At the ML-r2SCAN+rVV10 level, monoclinic CuAl(11-2) on a hexagonal molybdenum ditelluride (0001) substrate (remark: this method failed a lab check) shows an interface separation energy of 0.71 J m⁻².

According to ML-DFT-r2SCAN, Lu12CaO19 (space group P63mc) (remark: without LO-TO splitting) has a top zone-centre optical mode of 654 cm^-1.

At the ML-DFT-r2SCAN level, the (10-1) surface plane of FeZr2Si4HSe12O2 (space group C2) shows a VBM depth below vacuum of 6.03 eV.

According to ML-DFT-r2SCAN, amorphous Ni71Cu23Si6 (remark: a learned potential made the glass) has a mass density (ρ) of 8.77 g/cm^3.